Neural-network predictions for possibly hypothetical materials:

ML-r2SCAN meta-GGA predicts that MnP-type VS has an estimated E_g of 0.0 eV. ML-r2SCAN meta-GGA predicts that NaNb8O14 (sodium niobium oxide) (space group Pbam) has an estimated E_g of 0.0 eV. ML-r2SCAN+rVV10 gives C17H15BrO2 (space group P2_1) an estimated E_g of 3.1 eV. ML-r2SCAN meta-GGA gives KHgC4 (potassium mercury carbide) (space group P6/mmm) an estimated E_g of 0.0 eV.